Machine-learning estimates, not calculations

Calculations on Fe on Ti's site next to interstitial Li in tetragonal SrTiO3 (I4/mcm) with ML-predicted DFT-HSE06 yield an E_b (E_F at the CBM, positive means attraction) of 0.23 eV. Calculations on a Zr–La defect pair (ZrGa–LaGa) in wurtzite gallium(III) nitride with ML-estimated DFT-HSE06 yield an E_b (neutral pair from neutral constituents, positive means attraction) of 0.11 eV. Calculations on Bi on C's site next to In on C's site in C (Fd-3m) with ML-estimated DFT-HSE06 yield an E_b (Bi_C⁺¹ + In_C⁺¹ ⇌ (Bi_C-In_C)⁺², positive means attraction) of 1.84 eV. Calculations on a Mn–Pd defect pair (Mnᵢ–Pd_Si) in diamond cubic elemental silicon with ML-DFT-HSE06 yield an E_b (Pd_Si⁻¹ + Mnᵢ⁺¹ ⇌ (Pd_Si-Mnᵢ)⁰, positive means attraction) of 1.46 eV. Calculations on a Na–Al defect pair (NaZr–AlHf) in ordered Hf₀.₅Zr₀.₅O₂ (Pc) (alloy with ordered site occupancy) with ML-predicted DFT-HSE06 yield an E_b (neutral pair from neutral constituents, positive means attraction) of 1.4 eV. Calculations on a Hf–Cd defect pair (HfAl–CdAl) in θ-aluminium oxide with surrogate DFT-HSE06 yield an E_b (Cd_Al⁻¹ + Hf_Al⁻¹ ⇌ (Cd_Al-Hf_Al)⁻², positive means attraction) of -0.06 eV. Calculations on a Ti–Si defect pair (TiIn–SiIn) in cubic indium sesquioxide with ML-DFT-HSE06 yield an E_b (Si_In⁺¹ + Ti_In⁺¹ ⇌ (Si_In-Ti_In)⁺², positive means attraction) of -0.03 eV. With ML-predicted DFT-HSE06, we obtain for a Be–Al defect pair (BeZr–AlZr) in monoclinic zirconium oxide an E_b (Al_Zr⁰ + Be_Zr⁺¹ ⇌ (Al_Zr-Be_Zr)⁺¹, positive means attraction) of 1.34 eV. Calculations on a Ti–As defect pair (TiGe–AsO) in alpha-quartz germanium oxide (P3₁21) with ML-DFT-HSE06 yield an E_b (As_O⁺³ + Ti_Ge⁰ ⇌ (As_O-Ti_Ge)⁺³, positive means attraction) of 1.18 eV. With ML-estimated DFT-HSE06, we obtain for a Na–Ta defect pair (Naᵢ–Ta_Hf) in ferroelectric orthorhombic hafnium dioxide an E_b (E_F at the CBM, positive means attraction) of 0.64 eV. Calculations on a Sb–Na defect pair (SbAl–NaAl) in wurtzite aluminium nitride (P6₃mc) with ML-predicted DFT-HSE06 yield an E_b (neutral pair from neutral constituents, positive means attraction) of 6.51 eV. Calculations on a Cr–Ag defect pair (Crᵢ–Ag_Ti) in anatase (titania) with estimated DFT-HSE06 yield an E_b (Ag_Ti⁻³ + Crᵢ⁺¹ ⇌ (Ag_Ti-Crᵢ)⁻², positive means attraction) of 0.78 eV. Calculations on As on C's site next to Cl on C's site in 3C-SiC (F-43m) with ML-estimated DFT-HSE06 yield an E_b (As_C⁺¹ + Cl_C⁺² ⇌ (As_C-Cl_C)⁺³, positive means attraction) of -0.84 eV. With estimated DFT-HSE06, we obtain for a Sn–Hf defect pair (SnIn–HfIn) in CuAu-type In₀.₅Ga₀.₅As (alloy with ordered site occupancy) an E_b (Hf_In⁺¹ + Sn_In⁺¹ ⇌ (Hf_In-Sn_In)⁺², positive means attraction) of -0.27 eV. Calculations on a Sn–As defect pair (SnIn–AsO) in indium gallium zinc oxide (P2/m) (alloy with ordered site occupancy) with ML-DFT-HSE06 yield an E_b (E_F at the CBM, positive means attraction) of 0.55 eV. With ML-predicted DFT-HSE06, we obtain for a Ge–Ga defect pair (GeSn–GaSn) in cassiterite (stannic oxide) an E_b (Ga_Sn⁰ + Ge_Sn⁰ ⇌ (Ga_Sn-Ge_Sn)⁰, positive means attraction) of 0.24 eV. Calculations on a Ni–La defect pair (NiGa–LaGa) in monoclinic gallia with ML-predicted DFT-HSE06 yield an E_b (La_Ga⁰ + Ni_Ga⁰ ⇌ (La_Ga-Ni_Ga)⁰, positive means attraction) of 0.19 eV. Calculations on a Ca–B defect pair (CaSi–BSi) in beta-trisilicon tetranitride with ML-predicted DFT-HSE06 yield an E_b (B_Si⁻¹ + Ca_Si⁻² ⇌ (B_Si-Ca_Si)⁻³, positive means attraction) of -0.82 eV. With ML-DFT-HSE06, we obtain for a La–Ca defect pair (LaMo–CaMo) in 2H-molybdenum(IV) sulfide an E_b (Ca_Mo⁻¹ + La_Mo⁻¹ ⇌ (Ca_Mo-La_Mo)⁻², positive means attraction) of 0.29 eV. Calculations on a Na–As defect pair (NaGa–AsP) in zinc-blende gallium(III) phosphide (F-43m) with ML-estimated DFT-HSE06 yield an E_b (As_P⁰ + Na_Ga⁻² ⇌ (As_P-Na_Ga)⁻², positive means attraction) of -0.01 eV. With ML-DFT-HSE06, we obtain for Re on Ga's site next to interstitial Ga in zinc-blende GaAs (F-43m) an E_b (Re_Ga⁺¹ + Gaᵢ⁺¹ ⇌ (Re_Ga-Gaᵢ)⁺², positive means attraction) of 0.75 eV. Calculations on an Y–Ga defect pair (YIn–GaP) in zinc-blende indium(III) phosphide with ML-predicted DFT-HSE06 yield an E_b (Ga_P⁺⁴ + Y_In⁰ ⇌ (Ga_P-Y_In)⁺⁴, positive means attraction) of 0.19 eV. Calculations on interstitial H next to interstitial N in 2H-WSe2 (P63/mmc) with ML-DFT-HSE06 yield an E_b (E_F at the VBM, positive means attraction) of -0.01 eV. Calculations on a K–Ca defect pair (Kᵢ–Ca_Sc) in cubic scandium(III) oxide with ML-predicted DFT-HSE06 yield an E_b (Ca_Sc⁻¹ + Kᵢ⁺¹ ⇌ (Ca_Sc-Kᵢ)⁰, positive means attraction) of 0.4 eV.